Estimated by a model fitted to DFT

monoclinic ZrO2, complex of Cl in place of one O atom and Mo at a Zr site | ML-estimated HSE06 (remark: shallow levels aren't counted) | +2/+1 ionization level above the VBM: 2.93 eV
m-HfO2, Sc_Hf-Si_O pair | estimated HSE06 (remark: shallow levels aren't counted) | (+1/-1) level measured from the valence band maximum: 3.27 eV
corundum (Al2O3), Be occupying one Al site and Si on the Al sublattice on neighbouring sites | ML-HSE06 | binding energy of the complex formed via Be_Al(0) + Si_Al(+1) → Be_Al–Si_Al(+1): 0.24 eV
4H-SiC, nearest-neighbour configuration of one F atom in an interstitial position and an interstitial Ni atom | ML-predicted HSE06 | binding energy (positive if they attract) (F_i(-1) + Ni_i(+1) → F_i–Ni_i(0)): 1.03 eV
β-Ga2O3, Ba replacing a Ga atom paired with Cd on the Ga site | ML-HSE06 | binding energy (positive if they attract) (between neutral defects): 0.74 eV
HfZrO4 (Pc), Cu_Hf-Cu_Zr pair, an ordered alloy | surrogate HSE06 (remark: shallow levels aren't counted) | location of ε(0/-1) above the valence band edge: 0.94 eV
wurtzite GaN, interstitial C next to interstitial Cr | ML-estimated HSE06 (remark: shallow levels aren't counted) | ε(+2/+1) − E_V: 1.53 eV
wurtzite AlN, Hf on Al's site next to Lu on Al's site | ML-estimated HSE06 | binding energy (positive if they attract) (Hf_Al(0) + Lu_Al(0) → Hf_Al–Lu_Al(0)): 0.43 eV